Estimated by a model fitted to DFT

With estimated r2SCAN+rVV10, we obtain for Pm-3n V3Ge(110) on Pm-3m Cu3Au(111) a W_sep of 3.63 J/m^2. Calculations on the Pm-3m Ca3SnO(100)/Fm-3m Li3Sb(100) interface with estimated r2SCAN+rVV10 yield a W_sep of 1.62 J/m^2. Calculations on the Fd-3m LaRh2(100)/Fm-3m Ni(100) interface with estimated r2SCAN+rVV10 yield a W_sep of 3.54 J/m^2. Calculations on the Pnma NiSi(011)/P6_3/mmc ZrNi3(10-10) interface with estimated r2SCAN+rVV10 yield a W_sep of 4.04 J/m^2.